Estimated by a model fitted to DFT

Formula & Space group & Case & Method & Remark & Result \\
\hline
corundum Al$_{2}$O$_{3}$ & R-3c & N interstitial migration, q = +1 & ML-estimated HSE06 & - & migration barrier 2.89 eV \\
monoclinic HfO$_{2}$ & P2$_{1}$/c & Co-Ca pair (Co$_{i}$–Ca$_{Hf}$) & surrogate HSE06 & shallow levels aren't counted & (0/-) level relative to the valence band maximum 3.34 eV \\
m-ZrO$_{2}$ & - & F-Cl pair (F$_{i}$–Cl$_{i}$) & surrogate HSE06 & - & association energy (positive = bound) for Fermi level at the host's own trapped hole's level 0.79 eV \\
4H-SiC & - & K-Si pair (K$_{i}$–Si$_{C}$) & ML-HSE06 & - & association energy (positive = bound) for Si$_{C}^{+}$ + K$_{i}^{+}$ ⇌ (Si$_{C}$–K$_{i}$)$^{2+}$ -0.03 eV \\
c-Si & - & Mn-Ti pair (Mn$_{i}$–Ti$_{Si}$) & surrogate HSE06 & - & association energy (positive = bound) for neutral defects 0.4 eV \\